# Estimates from a network trained on simulations for real and hypothetical materials (not first-principles results)

Task: estimate the ML-r²SCAN result for Ru3V on amorphous HfSiO4 (remark: a learned potential made the glass).
Answer: unrelaxed Wad 1.4 J/m²

Q: What does ML-r²SCAN give for PdGaAl14 [Amm2]?
A: The ωp is 7.5 eV.

Task: estimate the ML-r²SCAN result for the HfSr6As2O13(0 1 1) surface [Pmma].
Answer: IP 4.5 eV

Task: estimate the ML-r²SCAN result for YScGe2 [C2/c].
Answer: ρ(300 K) 60 μΩ-cm

Task: estimate the ML-r2SCAN+rVV10 with HSE06 band edges result for a substitutional nickel impurity at the molybdenum site (Ni_{Mo}) in Mo2SeS3 [P3m1] (remark: further charges may be stable).
Answer: trap level Et − Ev (1+/0) 0.1 eV

Task: estimate the ML-r2SCAN+rVV10 result for V6In8Sr [R-3].
Answer: ωp 1.7 eV

Task: estimate the ML-DD-RSH-CAM result for a tellurium-site vacancy (V_{Te}) in CdGdCsTe3 [Cmcm] (remark: further charges may be stable).
Answer: trap level Et − Ev (1+/0) 1.0 eV

Q: What does ML-r2SCAN+rVV10 give for SrAg2Sn6HgAs2 [P3221]?
A: The shear modulus μ is 22 GPa.

Q: What does ML-r2SCAN+rVV10 give for La4GeBi2 [I-42d]?
A: The ωp is 1.5 eV.

Task: estimate the ML-r2SCAN+rVV10 with HSE06 band edges result for a substitutional bromine impurity at the selenium site (Br_{Se}) in CsAs2Se3 [Pnma] (remark: further charges may be stable).
Answer: trap level Et − Ev (1+/0) 1.2 eV

Q: What does ML-r2SCAN with HSE06 band edges give for a film of CuAl on CdSe(10-10) (remark: this method failed a lab check)?
A: The Schottky barrier Φn is -0.2 eV.

Task: estimate the ML-r2SCAN+U result for CrBiF5 [C2/c].
Answer: heat of formation -2.6 eV atom⁻¹